* Sn4Fe (C2/m): ML-r²SCAN lowest plasma frequency 3.7 eV